According to ML-r2SCAN with HSE06's shift, glassy Sc0.84Zr0.07B0.06Ge0.03O1.44N0.08 (remark: a learned potential made the glass; this method failed a lab check) has a predicted Tauc gap of 4.6 eV.